{"compound": "Sc8TcCu2", "space_group": "C2/m", "method": "ML-r²SCAN", "plasma frequency [eV]": 1.5}
{"compound": "amorphous W67Ta20Zr13 oxide", "method": "ML-r²SCAN", "remark": "a learned potential made the glass", "static dielectric constant": 13}
{"compound": "Ca8Al2Bi", "space_group": "Immm", "method": "ML-r²SCAN", "plasma frequency [eV]": 2.0}
{"compound": "film of Sn(100) on Hf-ended SrHfO3(010) (orthorhombic perovskite type)", "method": "ML-r2SCAN+rVV10 with HSE06 band edges", "electron barrier [eV]": 2.3}
{"compound": "junction between CdSe and ZnSTe (Te content 93.75%), strained to CdSe0.6875Te0.3125 (001)", "method": "ML-HSE06+SOC", "remark": "this method failed a lab check", "electron barrier from the first layer into the second [eV]": 1.1}
{"compound": "Nb4N5 on BAs(001)", "method": "ML-r2SCAN with HSE06 band edges", "remark": "this method failed a lab check", "electron barrier [eV]": 1.5}
{"compound": "ZnS(001) covered by CrB", "method": "ML-r²SCAN", "interface energy [J/m²]": 2.3}
{"compound": "Hg3As2Br2", "space_group": "P-1", "method": "ML-HSE06", "predicted band gap [eV]": 1.6}
{"compound": "film of Os(0001) on RuB2(110) (ruthenium diboride type)", "method": "ML-r2SCAN+rVV10", "remark": "this method failed a lab check", "work of separation [J/m²]": 4.8}
{"compound": "PbHf0.5Ti0.5O3/SrSnO3 on PbHf0.5Ti0.5O3(001)", "method": "an ML model of a dielectric-dependent hybrid+SOC", "remark": "this method failed a lab check", "electron barrier from the first layer into the second [eV]": -0.5}
{"compound": "Cu2O(SeO3)", "space_group": "Cc", "method": "ML-r2SCAN+U and HSE06", "static dielectric constant": 8}
{"compound": "diamond(001) covered by PtGe", "method": "ML-r2SCAN with HSE06 band edges", "remark": "this method failed a lab check", "electron barrier [eV]": 4.6}
{"compound": "Ga7B3", "space_group": "P-3", "system": "(11-20) surface", "method": "ML-r²SCAN", "surface energy [J/m²]": 0.7}
{"compound": "junction between K0.5Ag0.5Nb0.75Sb0.25O3 and NaNb0.5Sb0.5O3, strained to KTa0.75Nb0.25O3 (001)", "method": "an ML model of a dielectric-dependent hybrid+SOC", "remark": "this method failed a lab check", "electron barrier from the first layer into the second [eV]": 0.8}
{"compound": "Am6Sc4Ge2MoO13", "space_group": "P3m1", "method": "ML-r2SCAN+rVV10", "bulk modulus [GPa]": 134}
{"compound": "ordered InSe0.5S2.5(0 3 1) surface", "space_group": "Pnma", "method": "ML-r2SCAN+rVV10", "ionization energy [eV]": 5.9}